Estimates, from a fitted model

Table. ML-estimated band gap [eV].
thulium chromium sulfide (Tm1.5Cr3.5S7), 1.0
TbCeVClO5, 2.2
CdSeBr, 2.4
SrO3, 3.7
Tl3PO6, 2.7
AgGa0.7In0.3Se2, 1.6
Ta2Ge2O7, 2.8
palladium platinum sulfide (Pd3Pt2S5), 0.9
CsNdMg2H7, 3.2
La0.64In0.13Ga0.161B0.069N, 2.2
Sr2Al3As3H8O18, 5.5
Al0.9Cu0.81Se2.19, 1.9
magnesium gallium aluminum oxide (Mg1.07Ga0.97Al0.97O4), 6.4
HoFe0.1Cr0.9O3, 2.7
Na2Mg0.05Cd0.95Ge2S6, 2.8
BaAu2Te0.02S1.98, 2.5